Machine-learning estimates, not calculations

Within ML-predicted r2SCAN+rVV10, cubic ZrO2(111) deposited on BP(111)A is found to have a work of separation of 1.6 J/m².

Within ML-predicted r2SCAN+rVV10, β-W(100) deposited on Ni2B(211) is found to have a work of separation of 5.28 J/m².

Within ML-predicted r2SCAN+rVV10, LaCuOS(001) deposited on GaAs(100) is found to have a work of separation of 1.57 J/m².

Within ML-predicted r2SCAN+rVV10, Fm-3m YPo(100) on Fm-3m Ag(100) is found to have a work of separation of 1.26 J/m².

Within ML-predicted r2SCAN+rVV10, Zr5Ge3(10-10) deposited on Li(110) is found to have a work of separation of 1.92 J/m².

Fm-3m LuS(100) on R-3m Sr2NI(11-20) was studied in ML-predicted r2SCAN+rVV10 (remark: this method failed a lab check: work of separation), where its work of separation equals 0.57 J/m².

Fm-3m ZrB12(100) on Pm-3m K3OI(100) was studied in ML-predicted r2SCAN+rVV10 (remark: this method failed a lab check: work of separation), where its work of separation equals 2.39 J/m².

Within ML-predicted r2SCAN+rVV10, Pn-3m Ag2O(110) on F-43m YPtSb(110) is found to have a work of separation of 2.46 J/m².

YGe3(010) deposited on SrHfO3(010) was studied in ML-predicted r2SCAN+rVV10 (remark: this method failed a lab check: work of separation), where its work of separation equals 2.42 J/m².

Within ML-predicted r2SCAN+rVV10, a film of Cr(110) on TiAl-ended Ti3AlN(001) (remark: this method has passed no lab check, and failed one on pairs that react) is found to have a work of separation of 3.27 J/m².

Within ML-predicted r2SCAN+rVV10, Fm-3m Na2O(110) on Pn-3m SiC2N4(110) is found to have a work of separation of 0.69 J/m².

Within ML-predicted r2SCAN+rVV10, RuB2(001) deposited on FeAs2(101) (remark: this method failed a lab check: work of separation) is found to have a work of separation of 2.67 J/m².

Within ML-predicted r2SCAN+rVV10, P63/mmc Ti2AlN(0001) on R-3 MgTiO3(0001) (remark: this method failed a lab check: work of separation) is found to have a work of separation of 2.92 J/m².

Within ML-predicted r2SCAN+rVV10, P-62m Pd2Ge(10-10) on I4/mmm Na2HgO2(001) (remark: this method failed a lab check: work of separation) is found to have a work of separation of 0.86 J/m².

V3B4(001) deposited on V2AlC(0001) was studied in ML-predicted r2SCAN+rVV10, where its work of separation equals 5.23 J/m².

Within ML-predicted r2SCAN+rVV10, Ta2Se3(10-1) deposited on La2O2Se(0001) (remark: this method failed a lab check: work of separation) is found to have a work of separation of 0.82 J/m².

Within ML-predicted r2SCAN+rVV10, Ag(110) deposited on TaNi3(100) is found to have a work of separation of 2.79 J/m².

Pm-3m AuZn(110) on C2/m Zn2V2O7(110) was studied in ML-predicted r2SCAN+rVV10 (remark: this method failed a lab check: work of separation), where its work of separation equals 0.83 J/m².

a film of RuAl(110) on Si-ended RuSi(111) was studied in ML-predicted r2SCAN+rVV10 (remark: this method has passed no lab check, and failed one on pairs that react), where its work of separation equals 3.92 J/m².

Within ML-predicted r2SCAN+rVV10, Cu(110) deposited on GeF2(011) (remark: this method failed a lab check: work of separation) is found to have a work of separation of 0.86 J/m².

Within ML-predicted r2SCAN+rVV10, Sn(110) deposited on LaRh(010) is found to have a work of separation of 2.06 J/m².

I4/m Ti5Se4(100) on Pm-3m CoAl(111) was studied in ML-predicted r2SCAN+rVV10, where its work of separation equals 2.64 J/m².

ThIr5(0001) deposited on Ti2GaC(0001) was studied in ML-predicted r2SCAN+rVV10, where its work of separation equals 6.43 J/m².

Ag3Sn(100) deposited on ZnSe(110) was studied in ML-predicted r2SCAN+rVV10 (remark: this method failed a lab check: work of separation), where its work of separation equals 0.58 J/m².

Ti2AlC(0001) deposited on LaSn3(111) was studied in ML-predicted r2SCAN+rVV10, where its work of separation equals 3.05 J/m².

AuSn4(001) deposited on FeNi(101) was studied in ML-predicted r2SCAN+rVV10, where its work of separation equals 2.36 J/m².

P63/mmc PtSb(10-10) on C2/c Ba2ZnO3(001) was studied in ML-predicted r2SCAN+rVV10 (remark: this method failed a lab check: work of separation), where its work of separation equals 0.8 J/m².

HoTl(111) deposited on ZrB2(10-11) was studied in ML-predicted r2SCAN+rVV10, where its work of separation equals 2.57 J/m².

Within ML-predicted r2SCAN+rVV10, P-3m1 SiTe2(0001) on Fddd TiGe2(010) is found to have a work of separation of 1.07 J/m².

Os(0001) deposited on trigonal La2O3(0001) was studied in ML-predicted r2SCAN+rVV10 (remark: this method failed a lab check: work of separation), where its work of separation equals 1.22 J/m².

Within ML-predicted r2SCAN+rVV10, ThRh3(110) deposited on YGe3(010) is found to have a work of separation of 4.45 J/m².

Fm-3m YB12(111) on I41/amd TaBO4(110) was studied in ML-predicted r2SCAN+rVV10 (remark: this method failed a lab check: work of separation), where its work of separation equals 2.22 J/m².